| Formula | Space group | Theory | Interband part of Im ε(ω) at a photon energy of 0.5 eV |
|---|---|---|---|
| Sc2CoPd | P4/mmm | ML-r²SCAN | 22.5 |